Estimates, from a fitted model

Each compound, then its ML-estimated formation enthalpy [eV per atom]
orthorhombic S3ScTb (Pnma) = -2.27
Ag2GeO3 = -1.01
Sm2Bi = -0.85
orthorhombic Cd2GeH2O5 (Imm2) = -1.46
Co5Cu3Ga6Ni9 = -0.25
AlLaNi = -0.51
NiTeSe4 = -0.19
Pd3Zr5 = -0.53
As4Zn = -0.13
Gd4Ge5O16 = -2.77
GeZr = -0.92
CeCsF4 = -3.94
I3Sc = -1.40
B2CoMo = -0.45
Fe2.5Ga0.5O4 = -1.75
GaH2NaO5Ti = -2.17